Estimated by a model fitted to DFT

C2/m Nb₂Se(001)/I4₁/a ZrGeO₄(001) junction
functional: ML-estimated r²SCAN+rVV10
remark: this method failed a lab check: work of separation
work of separation: 1 J/m²

Al₃Sc(111)/Si-terminated caesium chloride-structured RuSi(111) interface
functional: ML-estimated r²SCAN+rVV10
remark: this method has passed no lab check, and failed one on pairs that react
work of separation: 2.6 J/m²

Ce(001)/orthorhombic perovskite-structured LaInO₃(001) interface
functional: ML-estimated r²SCAN+rVV10
remark: this method failed a lab check: a work of adhesion's change between two substrates
work of separation: 3 J/m²

Cmce Ga(001)/Fm3̄m Cu(110) junction
functional: ML-estimated r²SCAN+rVV10
work of separation: 2.6 J/m²

Zn(0001)/rutile-structured OsO₂(101) interface
functional: ML-estimated r²SCAN+rVV10
remark: this method has passed no lab check, and failed one on pairs that react
work of separation: 1.4 J/m²

P21/m Pt6Si5(001) on P63/mmc Dy(0001)
functional: ML-estimated r²SCAN+rVV10
work of separation: 4.2 J/m²

I4/mmm TiAl₃(001)/P6/mmm LaCu₂(101̄1) junction
functional: ML-estimated r²SCAN+rVV10
work of separation: 2.7 J/m²

I4/mmm NbGa₃(112)/Fm3̄m InTe(111) junction
functional: ML-estimated r²SCAN+rVV10
work of separation: 1.4 J/m²

I4̄ Ni₃P(100)/I4/mmm In(101) junction
functional: ML-estimated r²SCAN+rVV10
work of separation: 2.5 J/m²

Pmmn Cu3Sn(001) on Pmc21 AlInN2(010) [wurtzite (10-10)]
functional: ML-estimated r²SCAN+rVV10
remark: this method failed a lab check: work of separation
work of separation: 1.9 J/m²

Fm-3m ThN(100) on P63/mmc La(0001)
functional: ML-estimated r²SCAN+rVV10
work of separation: 2 J/m²

P6₃/mmc Be(101̄1)/R3̄m BaGeF₆(112̄0) junction
functional: ML-estimated r²SCAN+rVV10
remark: this method failed a lab check: work of separation
work of separation: 0.7 J/m²

P6̄m2 WN(0001)/P2₁/m MoTe₂(001) junction
functional: ML-estimated r²SCAN+rVV10
work of separation: 1.6 J/m²

R-3m MoB2(10-14) on P6/mmm SrPd5(0001)
functional: ML-estimated r²SCAN+rVV10
work of separation: 3.7 J/m²

Fm3̄m Th(100)/Pm3̄m LiTl(100) junction
functional: ML-estimated r²SCAN+rVV10
work of separation: 2.2 J/m²

Im3̄m Mo(100)/Fm3̄m KCl(100) junction
functional: ML-estimated r²SCAN+rVV10
remark: this method failed a lab check: work of separation
work of separation: 0.5 J/m²

P4/mmm Ba₂Nb₅O₉(001)/Pnma GeSe(100) junction
functional: ML-estimated r²SCAN+rVV10
remark: this method failed a lab check: work of separation
work of separation: 0.9 J/m²

P63/mmc ZrNi3(10-10) on Cmcm Ca3VN3(001)
functional: ML-estimated r²SCAN+rVV10
remark: this method failed a lab check: work of separation
work of separation: 2.4 J/m²

Fm3̄m CdF₂(110)/I4₁/a BaWO₄(001) junction
functional: ML-estimated r²SCAN+rVV10
work of separation: 0.8 J/m²

P6₃/mmc Mg(0001)/P6₃mc PbI₂(0001) junction
functional: ML-estimated r²SCAN+rVV10
remark: this method failed a lab check: work of separation
work of separation: 0.2 J/m²

Pm3̄m LuPd(111)/Pnma FeB(110) junction
functional: ML-estimated r²SCAN+rVV10
work of separation: 3.2 J/m²

Pm-3m HoTl(100) on F-43m BN(110)
functional: ML-estimated r²SCAN+rVV10
remark: this method failed a lab check: work of separation
work of separation: 2.1 J/m²

Pnma PtSi(101)/Pnma GdScO₃(100) junction
functional: ML-estimated r²SCAN+rVV10
remark: this method failed a lab check: work of separation
work of separation: 1.4 J/m²

P3̄m1 MgO₂H₂(0001)/Pnma PbBr₂(001) junction
functional: ML-estimated r²SCAN+rVV10
work of separation: 0.2 J/m²

Ni(001)/rhenium diboride-structured ReB₂(112̄0) interface
functional: ML-estimated r²SCAN+rVV10
remark: this method has passed no lab check, and failed one on pairs that react
work of separation: 4.9 J/m²

R-3m RbLaO2(10-14) on Pnma Sb2Se3(100)
functional: ML-estimated r²SCAN+rVV10
work of separation: 0.4 J/m²

Cmcm HfGe₂(010)/Fm3̄m Ag(110) junction
functional: ML-estimated r²SCAN+rVV10
work of separation: 2 J/m²

Pm-3m ScPt3(111) on Fd-3m LaMg2(111)
functional: ML-estimated r²SCAN+rVV10
work of separation: 3.3 J/m²

P3̄m1 Hf₂N₂S(011̄1)/P3̄m1 BaMg₂As₂(101̄1) junction
functional: ML-estimated r²SCAN+rVV10
work of separation: 0.8 J/m²

I4̄2d SiO₂(110)/P3̄m1 MgBe₂N₂(101̄1) junction
functional: ML-estimated r²SCAN+rVV10
work of separation: 1.6 J/m²

Pm3̄m TmAu(110)/P4/nmm SnO(001) junction
functional: ML-estimated r²SCAN+rVV10
remark: this method failed a lab check: work of separation
work of separation: 1.2 J/m²

P6₃/mmc GaSe(0001)/Fm3̄m NaF(100) junction
functional: ML-estimated r²SCAN+rVV10
work of separation: 0.2 J/m²